Estimated by a model fitted to DFT

| Crystal | Functional | Remark | Work of separation W_sep [J/m2] |
|---|---|---|---|
| Pm-3m CoAl(110) on Fm-3m Au(111) | surrogate r²SCAN+rVV10 | - | 3.1 |
| hexagonal Zn(0001)/rhombohedral MgB9N(0001) interface | surrogate r²SCAN+rVV10 | this method failed a lab check: work of separation | 1.9 |
| B35 CoSn(10-10)/rhombohedral RbTmO2(10-11) interface | surrogate r²SCAN+rVV10 | this method failed a lab check: work of separation | 0.8 |
| tetragonal W2B(101)/trigonal Ni2In3(0001) interface | surrogate r²SCAN+rVV10 | - | 3 |
| P-6m2 WC(10-10) on P63mc ZnO(10-10) | surrogate r²SCAN+rVV10 | this method failed a lab check: work of separation | 1.5 |
| tetragonal MnGa(001)/hexagonal Pt2Si3(10-10) interface | surrogate r²SCAN+rVV10 | - | 3.2 |
| Pd(111) on NbB(010) (CrB structure) | surrogate r²SCAN+rVV10 | this method has passed no lab check, and failed one on pairs that react | 4.9 |
| ζ-Fe2N-type W2C(010)/rhombohedral NaHF2(01-12) interface | surrogate r²SCAN+rVV10 | this method failed a lab check: work of separation | 1 |
| cubic antiperovskite Na3OCl(100)/zircon-type HfSiO4(100) interface | surrogate r²SCAN+rVV10 | - | 1.2 |
| orthorhombic Fe3Al2Si4(010)/face-centered cubic Pb(100) interface | surrogate r²SCAN+rVV10 | - | 1.7 |
| ε-Cu15Si4(110)/hexagonal WC(10-11) interface | surrogate r²SCAN+rVV10 | - | 3.9 |
| P63/mmc Er(0001) on Pnma BaCO3(100) | surrogate r²SCAN+rVV10 | this method failed a lab check: work of separation | 1.4 |